Surrogate-model predictions

[ML-HSE06] monoclinic ZrO2, single Hf atom replacing Zr paired with substitutional Li on the Zr site at nearest-neighbour distance: energy gain upon Hf_Zr(0) + Li_Zr(+1) → Hf_Zr–Li_Zr(+1) = 0 eV
[ML-predicted HSE06] β-Ga2O3 (C2/m), 1NN complex of a single C interstitial with one Si atom in place of a host Ga atom: reaction energy gain for Si_Ga(+1) + C_i(+1) → Si_Ga–C_i(+2) = -0.4 eV
[estimated HSE06] wurtzite GaN, F atom occupying a N site paired with a N atom at an interstitial site: energy released by the reaction F_N(+2) + N_i(-1) → F_N–N_i(+1) = 3.03 eV
[ML-estimated HSE06] zinc-blende GaAs, single P atom replacing As and the Ga vacancy on neighbouring sites: binding energy (Fermi level at the valence band's top) = 0.24 eV
[ML-estimated r2SCAN] Al (Fm-3m), Cd_Al with a neighbouring V_Al, fcc: migration barrier = 0.79 eV
[ML-predicted HSE06] rutile SnO2, interstitial Cu atom adjacent to a single Ga atom replacing Sn (remark: shallow levels aren't counted): +2/+1 charge-state transition energy above the VBM = 0.61 eV
[ML-estimated HSE06] In2O3 (Ia-3), germanium migration by the interstitial mechanism, bixbyite, charge +4: diffusion barrier = 1.48 eV
[ML-predicted HSE06] monoclinic HfO2, Na on the Hf sublattice and the C-on-O substitution on neighbouring sites (remark: shallow levels aren't counted): energy of the -2/-3 transition above the valence band top = 4.05 eV